## SrAs2(010) (Pnnm) covered by BaF2(110), lattice match 2
ML-r2SCAN+rVV10 with HSE06 band edges results
valence offset (film less substrate): -6.47 eV

## YIr3Al2 in #123
ML-r²SCAN results
predicted band gap: 0.00 eV

## C2H6BiN9OS in #2
ML-r2SCAN+rVV10 results
mean electron effective mass: 2.9 electron masses

## Hf2In2O7/GaN
ML-r2SCAN with hybrid band edges results
remark: a learned potential made the glass; this method failed a lab check
electron barrier: -0.17 eV

## CaV2O6 in C2/c, (021) surface
ML-r2SCAN+U+rVV10 results
ionization potential: 8.21 eV

## Ba2BiCoO5 in P-1
ML-r2SCAN+U results
bulk modulus: 55 GPa

## ZnAl4As4S in #160, neutral Al vacancy, Al-rich chemical potentials
ML-r²SCAN results
formation energy: 4.46 eV

## Cu2MoO4 in Cmc21
ML-r2SCANh results
electronic permittivity: 6.29

## Cu3Au(111) coating on Li2SiO3(100)
ML-r2SCAN+rVV10 results
remark: this method failed a lab check
work of separation: 0.51 J/m²

## LiYCr2O8 in #119
ML-r²SCAN results
electronic permittivity by r2SCAN: 3.93

## β-Al0.5In0.5GaO3/β-Al0.5Ga1.5O3 on β-Ga2O3(001)
an ML model of a dielectric-dependent hybrid + spin-orbit coupling results
remark: this method failed a lab check
hole barrier from the first layer into the second: 0.20 eV

## amorphous Ir32La30Ti23B15 oxide
ML-r2SCAN with HSE06's shift results
remark: a learned potential made the glass; this method failed a lab check
predicted Tauc gap: 3.87 eV